Surrogate-model predictions

Calculations on a nearest-neighbor pair of a C atom at an interstitial site and Cu substituting for Zr in baddeleyite (ZrO2) with surrogate HSE06 (remark: shallow levels aren't counted) yield a +3/+2 charge-state transition energy above the VBM of 0.99 eV. Calculations on the Fe interstitial with a single S atom replacing O as its nearest neighbour in rock-salt MgO with ML-HSE06 yield a binding energy in the neutral charge state of 0.3 eV.